Machine-learning estimates, not calculations

{"formula": "ordered Hf₀.₅Zr₀.₅O₂", "sg": "Pc, monoclinic", "case": "pair made of a hafnium-on-oxygen antisite and a nitrogen substitutional on oxygen, ordered alloy structure", "xc": "estimated HSE06", "pair binding energy (energy cost of separating the pair) for Hf_O[0] + N_O[−1] ⇌ (Hf_O-N_O)[−1] [eV]": 0.76}
{"formula": "monoclinic HfO₂", "sg": "P2₁/c, monoclinic", "case": "pair made of a tin substitutional on hafnium and interstitial iron", "xc": "ML-predicted HSE06", "pair binding energy (energy cost of separating the pair) for Sn_Hf[0] + Feᵢ[+2] ⇌ (Sn_Hf-Feᵢ)[+2] [eV]": 0.23}
{"formula": "α-Al2O3", "sg": "R-3c", "case": "Fe on Al's site next to Si on Al's site", "xc": "ML-estimated HSE06", "pair binding energy (energy cost of separating the pair) for Fe_Al[−1] + Si_Al[−1] ⇌ (Fe_Al-Si_Al)[−2] [eV]": 0.58}
{"formula": "AlN", "case": "pair made of a tantalum substitutional on aluminum and a zinc substitutional on aluminum", "xc": "surrogate HSE06", "pair binding energy (energy cost of separating the pair) for Ta_Al[+2] + Zn_Al[−1] ⇌ (Ta_Al-Zn_Al)[+1] [eV]": 1.17}
{"formula": "Si", "case": "pair made of interstitial manganese and interstitial vanadium", "xc": "ML-predicted HSE06", "pair binding energy (energy cost of separating the pair) for Mnᵢ[0] + vanadiumᵢ[+1] ⇌ (Mnᵢ-vanadiumᵢ)[+1] [eV]": 1.11}
{"formula": "beta-Ga₂O₃", "sg": "C2/m, monoclinic", "case": "pair made of a germanium substitutional on gallium and a phosphorus substitutional on oxygen", "xc": "surrogate HSE06", "pair binding energy (energy cost of separating the pair) for Ge_Ga[+1] + P_O[+1] ⇌ (Ge_Ga-P_O)[+2] [eV]": -0.27}
{"formula": "β-SiC", "case": "pair made of a gallium substitutional on carbon and a lanthanum substitutional on silicon", "xc": "surrogate HSE06", "pair binding energy (energy cost of separating the pair) for n-type limit, EF = Ec [eV]": -0.44}